Wherever a method is named below, the value is a machine-learned estimate of what it would give, not a calculation or measurement. Some random noise has been added.

At the surrogate HSE06 level, the defect binding energy (pair and separate parts all uncharged, positive means bound) for Fe at an interstitial site adjacent to the Li_i defect in Si is 0.5 eV.
Note that the surrogate HSE06 neutral complex binding energy for SiGe (F-43m) containing the Ni-on-Ge substitution and interstitial vanadium as nearest neighbours is 1.9 eV.
If you need the segregation energy per dopant atom for the N-on-Si substitution located at the Si(111)/Bi boundary (remark: an idealized interface), surrogate r2SCAN gives about -1.3 eV.
For the segregation energy (negative when the best interface site is more stable than a site inside the semiconductor) for one Ge atom in place of a host Si atom at an interface site in the Pd2Ge (Fe2P type)/Si(111) stack (remark: an idealized interface), the surrogate r2SCAN value is -0.16 eV.
